Machine-learning estimates, not calculations

According to ML-r2SCAN+rVV10, Au(111)/rock salt-structured ZrN(110) (remark: this method has passed no lab check, and failed one on pairs that react) has a work of separation of 2.9 J/m².
According to ML-r2SCAN+rVV10, L12 ThRh3(100) with an orthorhombic Ir3Si4(100) overlayer has a work of separation of 5.4 J/m².
At the ML-r2SCAN+rVV10 level, P6/mmm CoSn(10-10) on P4/mmm PdHg(101) shows a work of separation of 2.4 J/m².
According to ML-r2SCAN+rVV10, tetragonal Hf2Ge(211) with a MAX-phase Ti2AlN(0001) overlayer has a work of separation of 4.1 J/m².
At the ML-r2SCAN+rVV10 level, hexagonal Ni3N(0001) with an AlB2-type YSi2(11-20) overlayer shows a work of separation of 3.6 J/m².
At the ML-r2SCAN+rVV10 level, Bi(0001) on LaInO3(100) (orthorhombic perovskite structure) (remark: this method failed a lab check: a work of adhesion's change between two substrates) shows a work of separation of 0.5 J/m².
At the ML-r2SCAN+rVV10 level, cubic TlBr(110) with a L12 ScRh3(110) overlayer (remark: this method failed a lab check: work of separation) shows a work of separation of 1.7 J/m².
At the ML-r2SCAN+rVV10 level, orthorhombic AgCuS(100) with a rhombohedral KTbS2(0001) overlayer shows a work of separation of 0.5 J/m².
At the ML-r2SCAN+rVV10 level, trigonal SnSe2(0001) with a rhombohedral As(0001) overlayer (remark: this method failed a lab check: work of separation) shows a work of separation of 0.4 J/m².
According to ML-r2SCAN+rVV10, trigonal BaMg2P2(0001) with a trigonal MgAl2C2(0001) overlayer has a work of separation of 0.9 J/m².
At the ML-r2SCAN+rVV10 level, trigonal MgO2H2(0001) with a hexagonal Pd2Si(10-10) overlayer (remark: this method failed a lab check: work of separation) shows a work of separation of 0.5 J/m².
According to ML-r2SCAN+rVV10, orthorhombic Pt2Ge3(100) with a L12 NbIr3(110) overlayer has a work of separation of 4.3 J/m².